ML-r2SCAN+U and HSE06 predicts that Cd1 Cu1 F6 Rb2 (Cmmm) has an ε(0) of 7.7.